crystal	symmetry	method	electronic polarizability α_e [Å³ per formula unit]
Bi₁₂GaO₂₀	I222	ML-HSE06	74
lithium zinc germanate	Pmn2₁	ML-HSE06	8.1
Rb₃GaTe₃	C2/m	ML-HSE06	35.2
Ca₂AlRuO₆	C2/m	ML-HSE06	14.8
La₃Gd₆Sc₇O₂₄	I-43m	ML-r2SCAN	64.6
MnCrHfO₇	R-3	ML-HSE06	16.2
In₂MoO₆	Pnnm	ML-r²SCAN and HSE06	15.8
CeNbCrGaS₅	C2/c	ML-HSE06	33.2
MgCaTeSe	R3m	ML-r²SCAN and r²SCAN+rVV10	15.9
Cs₃VOS₃	Cmc2₁	ML-HSE06	26.9
As2PdO4	P4/ncc	ML-r2SCAN	13.9
Li₄V₂Ir₂S₂O₁₇	C2/m	ML-r2SCAN	38.2
CsPaOBr₄	C2/m	ML-HSE06	24.3
Cs2CoNiB6S12	P-42m	ML-HSE06	57.0
InNa₃S₃	R-3	ML-r2SCAN	20.2
Ca3AsP	P21/c	ML-HSE06	22.0
Li₂CoFeAlS₅	P1	ML-HSE06	25.2
Rb₂NaErF₆	I4/m	ML-r2SCAN	10.6
MgFeTeSe	R3m	ML-HSE06	16.5
Sm₂MgSiO₆	P2₁/c	ML-r2SCAN	13.0
SrBeTeSe	R3m	ML-r²SCAN and r²SCAN+rVV10	15.3
Li₂ScInS₄	I-4	ML-r2SCAN	23.6
In8TeSe3S8	Pmna	ML-HSE06	72
Rb₂ZnP₂O₇	P4₂/mnm	ML-HSE06	14.0